formula & symmetry & functional & mean linear thermal expansion coefficient at room temperature from r2SCAN [ppm/°C] \\
\hline
VP₃N₄O₄ & P1̄ & ML-r2SCAN, quasi-harmonic to first order & 6 \\